| Compound | Symmetry | Theory | Bulk modulus [GPa] |
|---|---|---|---|
| CuLi<sub>10</sub>Nb | No. 83 | ML-r2SCAN | 21 |
| Al<sub>3</sub>F<sub>12</sub>RbTl<sub>2</sub> | No. 166 | ML-r2SCAN | 51 |
| In<sub>2</sub>S<sub>2</sub>Se<sub>2</sub>Zn | No. 6 | ML-r2SCAN | 36 |
| Al<sub>8</sub>CaGa<sub>8</sub>Mg<sub>6</sub>MnO<sub>32</sub> | No. 1 | ML-r2SCAN | 199 |
| Na<sub>3</sub>NbO<sub>4</sub> | No. 217 | ML-r2SCAN | 79 |
| Bi<sub>2</sub>In<sub>3</sub>Na<sub>3</sub>PSb<sub>6</sub> | No. 62 | ML-r2SCAN | 27 |
| B<sub>7</sub>Fe<sub>5</sub>Ir<sub>7</sub>PtW<sub>14</sub> | No. 160 | ML-r2SCAN | 315 |
| BaGa<sub>2</sub>S<sub>6</sub>Sn | No. 1 | ML-r2SCAN | 31 |
| BeAs6Br12N6Cl2 | P2/m | ML-r²SCAN+rVV10 | 13 |
| YTi5MnFe3Rh4 | P1 | ML-r²SCAN+rVV10 | 151 |
| Ca<sub>2</sub>Hg | No. 194 | ML-r2SCAN | 29 |
| As<sub>4</sub>La<sub>3</sub>Ni<sub>2</sub>Rh<sub>2</sub> | No. 164 | ML-r2SCAN | 112 |